Estimates, from a fitted model

For each compound: ML-estimated Debye temperature θ_D [K]; ML-estimated fusion temperature [K]; ML-estimated volume per atom [Å³]
Co1 S8 Sn1 Ta3: 274 1418 19.3
Ge7 W10: 369 1987 15.1
Cr₁.₂₁Te₀.₄Se₁.₆ (No. 147): 242 1316 20
Ta₂V₂.₆Si₁.₄: 377 2382 14.7
Ho1 K1 S8 W2: 188 1195 25
Ca2Mn3As2O2: 299 1561 16.4
Ta0.28Zr0.72: 168 1833 22
Sc₀.₄₁Mn₀.₅₉Ge₃ (No. 221): 372 1063 16.8
CoNi4Se: 331 1276 12.2
Na4Be0.85Ca0.15As14: 222 783 25
Ce3 Pt3 Sn4 (No. 220): 232 1688 23
Ga2 Ir3 Sc1: 329 1950 14.9
N2 Pt1 Rh1: 380 1532 11.2
Ba₀.₈₅Pb₃.₄Rh₀.₆As₁₂: 208 997 25
C1 Co2 Cu2 La1: 319 1308 14.4
Nb5Pd4Si4: 387 2033 15.2
Eu1 Fe4 Mg8: 343 1055 19.5
Ga1 Pd2 Zr1 (No. 225): 199 1573 16.2
Co₂Ti₁.₇₅Sn₀.₂₅: 424 1663 13.4
La₀.₈₅Y₀.₁₅Ni₁.₇P₂: 414 1700 16.3
Tc₀.₄Mo₀.₆: 376 2143 15.1
NbAlRh2: 343 2035 14.7
MgBi: 159 745 29
B8 Fe3 Gd7 (No. 191): 370 1716 15.5
Gd1 Ge4 Zn1: 287 1014 19.9
B2 C1 Ru2 Tb1: 407 2115 12.1
CaRh2Mg2: 293 1176 19.4
Cr1 La3 Sb5: 214 1599 27
Al1 Pd4 Te8: 196 1018 24
B1 Co1 Zr1: 536 1960 12.3
Sm2Ga9Si2Ni: 311 1004 18.1
Sn4Pd2O: 196 938 20